Estimates for ideal, clean interfaces

[ML-predicted r2SCAN+rVV10] TbZn(111) [Pm-3m] deposited on ScPt3(111) [Pm-3m]: work of separation = 3.5 J m-2
[ML-predicted r2SCAN+rVV10] NiB(110) [Cmcm] deposited on YB4(100) [P4/mbm]: work of separation = 3.3 J m-2
[ML-predicted r2SCAN+rVV10] Fe4N(100) [Pm-3m] deposited on PbClF(001) [P4/nmm] (remark: this method failed a lab check: work of separation): work of separation = 1 J m-2
[ML-predicted r2SCAN+rVV10] DyH2(110) [Fm-3m] deposited on YNi2(100) [Fd-3m]: work of separation = 2.1 J m-2
[ML-predicted r2SCAN+rVV10] YZn(100) [Pm-3m] deposited on AgCuS(010) [Cmcm] (remark: this method failed a lab check: work of separation): work of separation = 3.1 J m-2
[ML-predicted r2SCAN+rVV10] Ni2B(110) [I4/mcm] deposited on Ni(111) [Fm-3m]: work of separation = 4.2 J m-2
[ML-predicted r2SCAN+rVV10] Ga2O3(10-11) [R-3c] deposited on ZnO(10-10) [P6_3mc]: work of separation = 1.8 J m-2
[ML-predicted r2SCAN+rVV10] TaSe3(001) [P2_1/m] deposited on CuAu3(100) [Pm-3m]: work of separation = 1.2 J m-2